AlxGa1−xN (x = 0.125)/MgxZn1−xO (x = 0.1875) interface, strained to GaN (0001) by ML-HSE06 + spin-orbit coupling (remark: this method failed a lab check) => CBO (second layer relative to the first layer) -0.28 eV
Al0.6875Ga0.3125As0.5P0.5/GaAs0.25P0.75 on GaAs(001) by ML-HSE06 + spin-orbit coupling (remark: this method failed a lab check) => CBO (second layer relative to the first layer) 0.11 eV
In0.6875Ga0.3125As0.75P0.25/Hg0.6875Zn0.3125S0.75Se0.25 interface, strained to InP (001) by ML-HSE06 + spin-orbit coupling (remark: this method failed a lab check) => CBO (second layer relative to the first layer) -0.44 eV
In0.5Al0.3125Ga0.1875Sb/InxAl1−xSb (x = 0.8125) interface, strained to CdTe (001) by ML-HSE06 + spin-orbit coupling (remark: this method failed a lab check) => CBO (second layer relative to the first layer) -0.09 eV
CdxZn1−xO (x = 0.125)/AlN interface, strained to Al0.1875Ga0.8125N (0001) by ML-HSE06 + spin-orbit coupling (remark: this method failed a lab check) => CBO (second layer relative to the first layer) 1.72 eV
ZnO/In0.25Al0.375Ga0.375N interface, strained to In0.25Ga0.75N (0001) by ML-HSE06 + spin-orbit coupling (remark: this method failed a lab check) => CBO (second layer relative to the first layer) 0.13 eV
InxAl1−xP (x = 0.5)/GaAs1−xSbx (x = 0.875) interface, strained to InAs (001) by ML-HSE06 + spin-orbit coupling (remark: this method failed a lab check) => CBO (second layer relative to the first layer) 0.08 eV
Zn0.5625Cd0.4375S0.6875Se0.3125/Si0.46875Ge0.53125 on Si0.90625Sn0.09375(001) by ML-HSE06 + spin-orbit coupling (remark: this method failed a lab check) => CBO (second layer relative to the first layer) 0.14 eV
In0.1875Al0.3125Ga0.5As0.375P0.625/In0.625Ga0.375P on Al0.6875Ga0.3125P(001) by ML-HSE06 + spin-orbit coupling (remark: this method failed a lab check) => CBO (second layer relative to the first layer) -0.05 eV
In0.6875Al0.3125As0.1875P0.8125/In0.5625Al0.25Ga0.1875As interface, strained to GaAs (001) by ML-HSE06 + spin-orbit coupling (remark: this method failed a lab check) => CBO (second layer relative to the first layer) -0.37 eV
InxGa1−xAs (x = 0.5625)/Cd0.5625Mg0.4375S0.9375Te0.0625 interface, strained to Zn0.625Cd0.375Se (001) by ML-HSE06 + spin-orbit coupling (remark: this method failed a lab check) => CBO (second layer relative to the first layer) 0.45 eV
GaAs1−xSbx (x = 0.9375)/In0.125Al0.875As0.5Sb0.5 interface, strained to GaP (110) by ML-HSE06 + spin-orbit coupling (remark: this method failed a lab check) => CBO (second layer relative to the first layer) -0.13 eV
InxGa1−xAs (x = 0.375)/In0.25Al0.75As0.3125Sb0.6875 interface, strained to InAs (001) by ML-HSE06 + spin-orbit coupling (remark: this method failed a lab check) => CBO (second layer relative to the first layer) 1.25 eV
In0.3125Al0.3125Ga0.375As0.5Sb0.5/Hg0.6875Zn0.3125S0.875Te0.125 interface, strained to InP (110) by ML-HSE06 + spin-orbit coupling (remark: this method failed a lab check) => CBO (second layer relative to the first layer) -1.06 eV
GaSb/Zn0.9375Mg0.0625Se0.1875Te0.8125 interface, strained to GaSb (001) by ML-HSE06 + spin-orbit coupling (remark: this method failed a lab check) => CBO (second layer relative to the first layer) 0.37 eV
AlxGa1−xN (x = 0.1875)/In0.125Al0.75Ga0.125N interface, strained to Al0.5625Ga0.4375N (0001) by ML-HSE06 + spin-orbit coupling (remark: this method failed a lab check) => CBO (second layer relative to the first layer) 0.23 eV